Surrogate-model predictions

| formula | theory | remark | work of separation [J/m²] |
|---|---|---|---|
| orthorhombic Ca3SiO(110)/hexagonal InGaO3(0001) interface | ML-r²SCAN+rVV10 | - | 2.3 |
| P-6m2 MoC(10-10) on P4/nmm PaAs2(001) | ML-r²SCAN+rVV10 | - | 2.7 |
| cubic Mo3Ga(110)/cubic LaPd3(100) interface | ML-r²SCAN+rVV10 | - | 4.1 |
| cubic Ag(100)/SnSe(100) (Pnma) interface | ML-r²SCAN+rVV10 | this method failed a lab check: work of separation | 0.9 |